CaAl₅(11-22) slab (P6/mmm, no. 191) / an ML model of the study of adsorption in HSE06+D4 (starting from r2SCAN's structures) / CO adsorption energy (HSE06+D4): -1.04 eV
La₃Co₂Ge(100) slab (Pmm2, no. 25) / an ML model of the study of adsorption in HSE06+D4 (starting from r2SCAN+rVV10's structures) / S adsorption energy (HSE06+D4): -3.57 eV